Neural-network predictions for possibly hypothetical materials (not first-principles results)

Calculations on In0.4375Ga0.5625As/In0.8125Al0.1875As on In0.75Al0.25As(001) with ML-HSE06 + spin-orbit coupling (remark: this method failed a lab check) yield a conduction-band offset (second layer minus the first layer) of 0.13 eV.
With ML-HSE06 + spin-orbit coupling, we obtain for InAs0.9375Sb0.0625/Al0.375Ga0.625Sb on InAs(001) (remark: this method failed a lab check) a conduction-band offset (second layer minus the first layer) of 1.25 eV.
With ML-HSE06 + spin-orbit coupling, we obtain for the interface of In0.875Ga0.125As0.875Sb0.125 with In0.3125Al0.5625Ga0.125Sb, coherently strained to (001)-oriented GaSb (remark: this method failed a lab check) a conduction-band offset (second layer minus the first layer) of 1.35 eV.
With ML-HSE06 + spin-orbit coupling, we obtain for the interface of AlSb with In0.6875Ga0.3125As0.625Sb0.375, coherently strained to (001)-oriented InAs0.9375Sb0.0625 (remark: this method failed a lab check) a conduction-band offset (second layer minus the first layer) of -1.19 eV.